Estimates, from a fitted model

ML-estimated phononic thermal conductivity [W/(m K)]
Bi1 Co1 Pt1 is 2.40
Al2 Eu5 P6 is 2.38
Sc5In2Sb6 is 2.75
P213 SbRhSe is 9.3
MgSb2Si is 8.3
BaHg1.94Be0.06Sb2 is 0.69
Eu5Sn1.84Si0.16As6 is 1.24
Nb2As0.81CS0.19 is 15.9
Ag0.89InZn0.11Se2 is 0.413
La0.6Sc0.4CrSb3 is 1.74
Eu0.8832Ca0.0768Fe4Sb11.94 is 1.58
Bi1 Se3 Si1 (R-3, rhombohedral) is 1.29
Ba0.96Cd0.04Se is 3.67
As1 In1 Se3 is 0.76
Ag1 As1 Mn1 is 1.60
Sb7 Si1 Zn3 is 2.69
Br1 Dy2 Se1 is 3.84
Al1 Co1 Se1 is 11.4
GeSb3AsSe7 is 0.51
KAs2Ir2 is 4.73
Au7 C3 is 2.86
Ce1 Ge2 Os2 is 6.0
EuMg1.96Be0.04Bi2 is 3.58
ordered KSbTe1.5S1.5 is 0.85